Estimates from a network trained on simulations for materials that may not exist (not first-principles results).

| Crystal | Space group | Case | Functional | Remark | Result |
|---|---|---|---|---|---|
| LiNbO₆Te | R3 | - | ML-HSE06 | - | ΔHf -1.85 eV atom⁻¹ |
| BaAl2Te4 | Cccm | - | ML-r2SCAN | - | high-frequency dielectric constant ε∞ 6.08 |
| Zr-ended CaZrO₃(010) (orthorhombic perovskite type)–Ni(001) interface | - | - | ML-r2SCAN+rVV10 with HSE06 band edges | - | Schottky barrier to the conduction band 2.39 eV |
| GeRb₂S₄Zn (110) surface | I-4 | from the bulk band edges | ML-HSE06 | - | ionization energy 5.40 eV |
| phosphorene monolayer/IrO₂(110) interface | - | - | ML-r2SCAN+rVV10 | - | unrelaxed work of separation W_sep 2.65 J/m2 |
| melt-quenched amorphous S₀.₇₁Te₀.₁₇Pb₀.₁₂ | - | - | ML-r2SCAN+rVV10 | a learned potential made the glass | density 3.76 g/cm^3 |
| CaSnO3/PbGeO3 on SrTiO3(001) | - | - | an ML model of a dielectric-dependent hybrid with spin–orbit coupling | this method failed a lab check | barrier height for electrons going from CaSnO₃ to PbGeO₃ -2.75 eV |
| junction between Al₀.₉₃₇₅Ga₀.₀₆₂₅As₀.₀₆₂₅P₀.₉₃₇₅ and GaP, strained to ZnS₀.₄₃₇₅Se₀.₅₆₂₅ (110) | - | - | ML-HSE06 with spin–orbit coupling | this method failed a lab check | barrier height for electrons going from Al₀.₉₃₇₅Ga₀.₀₆₂₅As₀.₀₆₂₅P₀.₉₃₇₅ to GaP 0.48 eV |
| Fm-3m BaO(100) on I-42d CuInS2(101), fit 2 | - | - | ML-r2SCAN+rVV10 with HSE06 band edges | - | barrier height for holes going from BaO to CuInS₂ 0.15 eV |
| BaLuS₂Se₄SnZn | R3 | Seᵢ defect | ML-r2SCAN with HSE06 band edges | further charges may be stable | (0/1+) level relative to the valence band maximum 0.49 eV |
| Te3Ag2Al4 | C2/m | - | ML-r2SCAN | - | predicted energy gap 0.00 eV |
| ORb₄Sn (110) surface | F-43m | - | ML-r2SCAN | - | surface energy σ 0.14 J/m2 |
| amorphous S85Zr15 oxide | - | - | ML-r2SCAN+rVV10 | a learned potential made the glass | E 48.2 GPa |
| CoFe₆Mg (201) surface | Pm-3 | - | ML-r2SCAN | - | E_vac − EF 4.09 eV |
| junction between SrSnO₃ and AgTaO₃, strained to CaZrO₃ (001) | - | - | an ML model of a dielectric-dependent hybrid with spin–orbit coupling | this method failed a lab check | barrier height for electrons going from SrSnO₃ to AgTaO₃ 0.01 eV |
| a-SiO₂/(In,Nb)Ox/a-HfO₂ (interlayer with In:Nb = 50:50 and 10.9×10¹⁴ cations cm⁻²) | - | - | ML-r2SCAN | a learned potential made the glass; this method failed a lab check; the HfO2 is largely crystalline | shift in threshold voltage -0.139 V |